Predictions of a model fitted to DFT for materials that may not exist (not calculations):

* Ba2MgPt7 (P-4m2): ML-r2SCAN resistivity × MFP, worst axis 43.6 ×10⁻¹⁶ Ω m²
* Cs2LiRuCl6 (cesium lithium ruthenium chloride) (Fddd): ML-r2SCAN+rVV10 separation between the lowest conduction band and the next one of the same spin 1.06 eV